Wherever a method is named below, the value is a machine-learned estimate of what it would give, not a calculation or measurement. Some random noise has been added.

ML-r2SCAN meta-GGA | the gallium-on-Si substitution at the boundary between SiGe (100) and a film of ScPt (remark: an idealized interface) | interfacial segregation energy | about -0.9 eV
Based on ML-HSE06 hybrid DFT, the binding energy (positive if they attract) (between neutral defects) for the Mo_Si–Ni_Si center in 3C-SiC is estimated at about 1.3 eV.
At the ML-HSE06 hybrid DFT level, the E_bind for neutral pair from neutral constituents (positive if bound) for vanadium on Si's site next to interstitial W in zinc-blende SiGe (F-43m, an ordered alloy) is 1.70 eV.
For interstitial manganese placed at the CoSi-on-Ge (111) interface (remark: an idealized interface), ML-r2SCAN meta-GGA gives the dopant segregation energy as -3.1 eV.
If ML-r2SCAN meta-GGA is used for an extra iron atom between lattice sites at the plane of contact between amorphous Al$_{0.8}$Y$_{0.2}$O$_{1.5}$ and Ge (100) (remark: an idealized interface; a learned potential made the glass), the resulting interface segregation energy (referenced to the dopant inside the semiconductor, negative if the best interface site attracts it) is -1.1 eV.
For the Pb (001)/TaSi$_{2}$ (10$\bar{1}$1) (C40 structure) stack with 1.67 ML of magnesium between the layers (remark: this method has passed no lab check, and failed one on pairs that react), the ML-r2SCAN+rVV10 work of separation after relaxation is 1.32 J m-2.
The value we adopt for the ML-HSE06 hybrid DFT binding energy (positive if they attract) (between neutral defects) of interstitial Au next to interstitial N in zinc-blende SiGe (F-43m, an ordered alloy) is about 1.7 eV.
What does ML-r2SCAN meta-GGA give for the relaxed interfacial work of separation of the Mo (110)/LaAlO$_{3}$ (10$\bar{1}$4) (rhombohedral perovskite structure) boundary decorated with a sheet density of 2.5e14 chlorine atoms per cm² (remark: not checked against measurements)? 0.54 J m-2.
Here the dopant segregation energy for substitutional antimony at the boundary between Si (111) and a film of CaGe$_{2}$ (CaSi2 type) (remark: an idealized interface) is given by ML-r2SCAN meta-GGA as -1.1 eV.
In the ML-HSE06 hybrid DFT description of a vacancy whose nearest neighbours include one In and three Bi in diamond-cubic Ge (Fd-3m), the total binding energy (energy released on assembling the neutral cluster from isolated neutral defects) is about 5.48 eV.
Question: For interstitial Mo next to interstitial Nb in diamond cubic Si (Fd-3m), what is the binding energy (positive if they attract) (between neutral defects) in ML-HSE06 hybrid DFT? Answer: 1.0 eV.
